Task: estimate the ML-r2SCAN+U and HSE06 result for MoOBr3 (P41).
Answer: max. polar LO freq. 875 cm⁻¹

Task: estimate the ML-r2SCAN+rVV10 and r2SCAN result for MgCa2As2 (P-3m1).
Answer: max. polar LO freq. 292 cm⁻¹

Task: estimate the ML-r2SCAN and r2SCAN+rVV10 result for monoclinic CaGeS3 (C2/m, No. 12).
Answer: max. polar LO freq. 459 cm⁻¹

Q: What does ML-r2SCAN and HSE06 give for triclinic Np4K3O12 (P1, No. 1)?
A: The max. polar LO freq. is 804 cm⁻¹.

Task: estimate the ML-r2SCAN result for triclinic MoSe3 (molybdenum triselenide) (P-1, No. 2).
Answer: max. polar LO freq. 339 cm⁻¹

Q: What does ML-r2SCAN give for trigonal PtSrTeO6 (P312, No. 149)?
A: The max. polar LO freq. is 693 cm⁻¹.

Q: What does ML-r2SCAN and HSE06 give for triclinic V4Li3O12 (P1, No. 1)?
A: The max. polar LO freq. is 1059 cm⁻¹.

Q: What does ML-r2SCAN and r2SCAN+rVV10 give for NaIn3SeO8 (Fd-3m)?
A: The max. polar LO freq. is 712 cm⁻¹.

Task: estimate the ML-r2SCAN and HSE06 result for tetragonal HfAuF6 (I4/mmm, No. 139).
Answer: max. polar LO freq. 655 cm⁻¹

Q: What does ML-r2SCAN+U and HSE06 give for tetragonal Ta2Ni3O8 (I41/a, No. 88)?
A: The max. polar LO freq. is 825 cm⁻¹.

Q: What does ML-r2SCAN give for monoclinic Ga3Sr3N5 (C2/c, No. 15)?
A: The max. polar LO freq. is 705 cm⁻¹.

Task: estimate the ML-r2SCAN result for tetragonal GeS2 (germanium(IV) sulfide) (I4/mcm, No. 140).
Answer: max. polar LO freq. 440 cm⁻¹